Sr₂Mg₂Sb₂O (I4/mmm), Mg-site vacancy (VMg), in the growth limit that most favours this defect | ML-r2SCAN+rVV10 with HSE06 band edges (remark: further charges may be stable) | defect formation energy with EF halfway between the VBM and CBM: 0.84 eV
HfPu2Si2 (I4/mmm), neutral Si vacancy, Si-rich | ML-DFT-r2SCAN | formation energy: 2.66 eV